Surrogate-model predictions

formula	functional	remark	W_sep [J/m^2]
tetragonal TaMoN(001) on a trigonal Ti2O(0001) substrate	surrogate r2SCAN+rVV10	-	3.34
P4/mmm CoPt(100) on P63/mmc Mo2GaC(0001)	surrogate r2SCAN+rVV10	-	5.27
orthorhombic CdP2(100) on a wurtzite-derived Zn2PN3(100) substrate	surrogate r2SCAN+rVV10	-	1.01
CsCl-type HoRh(100) on a rhombohedral LiPb(01-12) substrate	surrogate r2SCAN+rVV10	-	2.3
tetragonal Bi2O2Se(103) on a cubic Si(110) substrate	surrogate r2SCAN+rVV10	-	1.72
CrB-type NiB(111) on an orthorhombic CsS(101) substrate	surrogate r2SCAN+rVV10	this method failed a lab check: work of separation	0.44
cubic V3Sn(100) on a hexagonal Dy(10-10) substrate	surrogate r2SCAN+rVV10	-	2.9
C2/c LaNbO4(010) on Cmc21 Rb2S3(010)	surrogate r2SCAN+rVV10	-	0.66